Estimated by a model fitted to DFT

{"compound": "zinc-blende BAs", "system": "+2 state of interstitially diffusing Cr", "method": "surrogate r2SCAN", "energy barrier for diffusion (excluding formation) [eV]": 2.12}
{"compound": "Nb", "space_group": "Im-3m", "system": "vacancy-mediated P diffusion, bcc, on Nb's site, paired with a vacancy of Nb", "method": "ML-r2SCAN", "kinetic barrier to long-range diffusion [eV]": 1.08}
{"compound": "GaSb", "space_group": "F-43m", "system": "nitrogen migration by the interstitial mechanism, zinc-blende, charge -2", "method": "surrogate r2SCAN", "rate-limiting migration barrier [eV]": 1.09}
{"compound": "In2O3", "system": "0 state of interstitial Pd atoms, bixbyite", "method": "estimated HSE06", "migration barrier [eV]": 0.77}